{"formula": "K7Al10Sb9O39", "sg": "R-3m", "xc": "ML-r2SCAN shifted to the HSE06 gap+SOC", "refractive index at 589 nm (across c)": 1.8}
{"formula": "monoclinic Cu₆Ge₂CN₆O₃", "sg": "P2₁, #4", "xc": "ML-r2SCAN+rVV10", "density [g/cm³]": 5.0}
{"formula": "trigonal Li₂SeCl₆", "sg": "P-31m, #162", "xc": "ML-r2SCAN+rVV10", "electron mass (along c) [m_e]": 1.8}
{"formula": "C2/c BiVO4(010) on Pmc21 AlInN2(010) [wurtzite (10-10)]", "xc": "ML-r2SCAN+rVV10 with HSE06 band edges", "conduction offset (film less substrate) [eV]": -0.1}
{"formula": "S2Cu3Si", "sg": "P4132", "xc": "ML-DFT (r2SCAN)", "magnetic moment [μB/atom]": 0.00}
{"formula": "triclinic Sn₂CrNaO₆", "sg": "P-1, #2", "xc": "ML-hybrid DFT (HSE06)", "electronic polarisability [Å³ per formula unit]": 14}
{"formula": "orthorhombic TaCr₂BiO₈", "sg": "Cmmm, #65", "xc": "ML-r2SCAN+U shifted to the HSE06 gap", "birefringence at 589 nm": 0.4}
{"formula": "cubic AgIn₅Mg₂S₁₀", "sg": "Fd-3m, #227", "case": "at T = 300 K", "xc": "ML-DFT (r2SCAN)", "four phonon percent of heat carrying phonons scattering": 10}